NiRh₃Ga₄ (Fmmm, no. 69) by ML-DFT-r2SCAN -> interband part of Im ε(ω) at a photon energy of 3 eV 11
LaNbTi₆ (P4/mmm, no. 123) by ML-DFT-r2SCAN -> interband part of Im ε(ω) at a photon energy of 3 eV 16
B6WY (Amm2) by ML-DFT-r2SCAN -> interband part of Im ε(ω) at a photon energy of 3 eV 12
CaCuAl (C2/m, no. 12) by ML-DFT-r2SCAN -> interband part of Im ε(ω) at a photon energy of 3 eV 7.4
ScRh₄B₄ (R-3m, no. 166) by ML-DFT-r2SCAN -> interband part of Im ε(ω) at a photon energy of 3 eV 16
Ho₃Sc₄In₄ (Immm, no. 71) by ML-DFT-r2SCAN -> interband part of Im ε(ω) at a photon energy of 3 eV 10
Bi₃ZrSb₂P₂ (P3m1, no. 156) by ML-DFT-r2SCAN -> interband part of Im ε(ω) at a photon energy of 3 eV 20
Y₅PdAu₄ (P4/mmm, no. 123) by ML-DFT-r2SCAN -> interband part of Im ε(ω) at a photon energy of 3 eV 5.8
NiGa₂Al₆ (P-62m, no. 189) by ML-DFT-r2SCAN -> interband part of Im ε(ω) at a photon energy of 3 eV 20
Pt9Ca2Sb (P4/mmm) by ML-DFT-r2SCAN -> interband part of Im ε(ω) at a photon energy of 3 eV 15
Sc₄AsSe₄ (I4/m, no. 87) by ML-DFT-r2SCAN -> interband part of Im ε(ω) at a photon energy of 3 eV 8
Sc4Mg3In (I4/mmm) by ML-DFT-r2SCAN -> interband part of Im ε(ω) at a photon energy of 3 eV 9